{"formula": "BaSr2Al2", "sg": "C2/c", "xc": "ML-r²SCAN", "free-carrier plasma frequency [eV]": 1.77}